Estimates, from a fitted model

# ML-estimated volume modulus [GPa]; ML-estimated characteristic Debye temperature [K]; ML-estimated formation enthalpy [eV/atom]; ML-estimated linear thermal expansion coefficient [10⁻⁶/K]
Ti1.16Fe0.84O3, 160 540 -2.7 7.8
Ba5Ga3, 20 130 -0.37 21.6
CaAuGe3, 78 250 -0.37 16.1
CaNb2Sb3P2, 100 320 -0.69 11.2
FeReRuRh, 290 440 -0.06 8.4
FeCoRh, 190 360 -0.11 10.1
SrHO2, 39 300 -2.1 15.7
Mo2Co2AsF17, 19 250 -2.3 22.7